Machine-learning estimates, not calculations

Compound	Functional	Remark	Work of separation W_sep [J/m^2]
Pm3̄m NbIr₃(111)/Cmcm InBr(010)	surrogate r2SCAN+rVV10	this method failed a lab check: work of separation	1.38
P4₂/mnm IrO₂(110)/I4/mcm Co₂B(101)	surrogate r2SCAN+rVV10	-	2.94
P63/mmc Ru(10-11) on P63/mcm Hf5Si3(10-10)	surrogate r2SCAN+rVV10	-	5.29
Cu(111) on TiSi(110) (FeB structure)	surrogate r2SCAN+rVV10	this method has passed no lab check, and failed one on pairs that react	2.71